Estimated by a model fitted to DFT

estimated r²SCAN predicts that Sb migration by the interstitial mechanism in Cu2O (space group Pn-3m) (cuprite, charge +5) has a migration barrier of 1.28 eV. ML-predicted HSE gives the (Al_C–O_C) defect complex in 4H-SiC (remark: shallow levels aren't counted) a trap level Et − Ev (0/-) of 2.48 eV. ML-HSE gives the (Al_Si–Sn_Si) defect complex in β-Si3N4 a complex binding energy for (Al_Si–Sn_Si)′′′ formed from Al_Si′ + Sn_Si′′ (> 0 is attractive) of -0.82 eV. ML-estimated HSE predicts that the (Sr_Zr–Ti_Hf) defect complex in HfZrO4 (space group Pc) (ordered mixed crystal) has a complex binding energy for (Sr_Zr–Ti_Hf)′′′ formed from Sr_Zr′′ + Ti_Hf′ (> 0 is attractive) of -0.13 eV. surrogate HSE gives F on N's site next to La on B's site in BN (space group F-43m) (remark: shallow levels aren't counted) a trap level Et − Ev (0/-) of 5.2 eV. ML-predicted HSE predicts that the (Ti_Hf–Cu_i) defect complex in m-HfO2 has a complex binding energy for (Ti_Hf–Cu_i)••• formed from Ti_Hf× + Cu_i••• (> 0 is attractive) of 0.52 eV. ML-HSE gives Ag on Si's site next to Cl on O's site in HfSiO4 (space group I41/amd) (remark: shallow levels aren't counted) a trap level Et − Ev (2+/+) of 0.45 eV. ML-estimated HSE gives the (Ga_Sb–N_Sb) defect complex in zinc-blende GaSb a complex binding energy for (Ga_Sb–N_Sb)× formed from Ga_Sb× + N_Sb× (> 0 is attractive) of 0.24 eV. ML-predicted HSE gives the (Al_Si–Mn_i) defect complex in diamond cubic Si a complex binding energy for Fermi level at the conduction band minimum (> 0 is attractive) of 0.55 eV. ML-estimated r²SCAN predicts that diffusion of the Ta_La-V_La complex in La2O3 (space group P-3m1) (hexagonal, q=-1) has a migration barrier of 2.42 eV. surrogate HSE predicts that the (As_Ca–Mn_i) defect complex in CaF2 (space group Fm-3m) has a complex binding energy for (As_Ca–Mn_i)•• formed from As_Ca• + Mn_i• (> 0 is attractive) of 1.16 eV. ML-estimated HSE predicts that the (Li_Sc–Mo_Sc) defect complex in cubic Sc2O3 (remark: shallow levels aren't counted) has a trap level Et − Ev (2-/3-) of 5.57 eV. ML-HSE gives Ba on Al's site next to S on O's site in α-Al2O3 (space group R-3c) (remark: shallow levels aren't counted) a trap level Et − Ev (+/-) of 2.7 eV. ML-predicted HSE gives a pair made of a vanadium substitutional and manganese in an interstitial position in C (space group Fd-3m) a complex binding energy for neutral pair from neutral constituents (> 0 is attractive) of 3.26 eV. ML-r²SCAN predicts that diffusion of the Sc_N-V_N complex in TiN (space group Fm-3m) (rock-salt) has a migration barrier of 3.58 eV. ML-HSE predicts that Ti migration by the interstitial mechanism in ZrO2 (space group P42/nmc) (tetragonal, charge +4) has a migration barrier of 2.45 eV. ML-r²SCAN gives interstitial nitrogen diffusion in GeO2 (space group P3121) (α-quartz, q=+1) a migration barrier of 1.58 eV. ML-predicted HSE gives Hf on Sn's site next to interstitial Cu in rutile SnO2 (space group P42/mnm) (remark: shallow levels aren't counted) a trap depth Ec − Et (3+/2+) of 2.59 eV. ML-estimated HSE gives the (Mg_Ga–Co_i) defect complex in wurtzite GaN a complex binding energy for Fermi level in the middle of the gap (> 0 is attractive) of 1.11 eV. ML-HSE gives the (Zn_Ge–V_Ge) defect complex in diamond-cubic Ge (space group Fd-3m) a complex binding energy for (Zn_Ge–V_Ge)′ formed from Zn_Ge′′ + V_Ge× + h⁺ (> 0 is attractive) of 1.28 eV. ML-HSE predicts that Re migration by the vacancy mechanism in InP (space group F-43m) (zinc-blende, on In's site, paired with a vacancy of In, charge -3) has a migration barrier of 2.13 eV. ML-estimated HSE gives the (Ge_Ga–Li_In) defect complex in InGaZnO4 (space group P2/m) (ordered mixed crystal) (remark: shallow levels aren't counted) a trap level Et − Ev (0/-) of 0.78 eV. surrogate HSE predicts that interstitial antimony diffusion in GaP (space group F-43m) (zinc-blende, q=+2) has a migration barrier of 1.23 eV. surrogate r²SCAN gives interstitial molybdenum diffusion in LaAlO3 (space group R-3c) (rhombohedral, q=+6) a migration barrier of 3.26 eV. ML-estimated HSE predicts that the (Si_Ga–Co_i) defect complex in monoclinic Ga2O3 has a complex binding energy for neutral pair from neutral constituents (> 0 is attractive) of -0.46 eV. ML-predicted HSE gives the (Al_Si–Fe_Si) defect complex in alpha-quartz SiO2 (remark: shallow levels aren't counted) a trap level Et − Ev (+/0) of 0.51 eV. estimated r²SCAN predicts that interstitial hafnium diffusion in AlN (space group P63mc) (wurtzite, q=+4) has a migration barrier of 1.93 eV. estimated HSE gives the (C_i–Zn_i) defect complex in B4 ZnO (remark: shallow levels aren't counted) a trap level Et − Ev (4+/3+) of 0.13 eV. estimated HSE predicts that the (Mg_Zn–Sr_Zn) defect complex in zinc-blende ZnSe (space group F-43m) has a complex binding energy for Fermi level at the conduction band minimum (> 0 is attractive) of 0.04 eV. estimated HSE predicts that the (Lu_Y–Zn_Y) defect complex in bixbyite Y2O3 has a complex binding energy for Fermi level in the middle of the gap (> 0 is attractive) of 0.14 eV. ML-estimated HSE predicts that the (As_Te–O_Te) defect complex in zinc-blende CdTe (remark: shallow levels aren't counted) has a trap level Et − Ev (+/-) of 0.27 eV. estimated HSE predicts that the (N_i–N_i) defect complex in wurtzite BeO has a complex binding energy for neutral pair from neutral constituents (> 0 is attractive) of 2.4 eV.